Surrogate-model predictions

| crystal | symmetry | system | functional | result |
|---|---|---|---|---|
| molybdenite (molybdenum disulfide) | P6_3/mmc | Sc–Li defect pair (Sc_Mo–Li_i) | ML-estimated HSE06 | binding energy (neutral defects, > 0 is attractive) 1.95 eV |
| magnesium oxide (MgO) | - | As–In defect pair (As_O–In_Mg) | surrogate HSE06 | binding energy (As_O^4+ + In_Mg^1+ ⇌ (As_O–In_Mg)^5+, > 0 is attractive) -1.5 eV |
| ceria (cerium dioxide) | - | complex formed by cerium-site germanium and a native oxygen interstitial | ML-predicted HSE06 | binding energy (Ge_Ce^0 + O_i^0 ⇌ (Ge_Ce–O_i)^0, > 0 is attractive) 0.47 eV |
| monoclinic hafnium oxide | - | N–N defect pair (N_i–N_i) | surrogate HSE06 | binding energy (neutral defects, > 0 is attractive) 1.87 eV |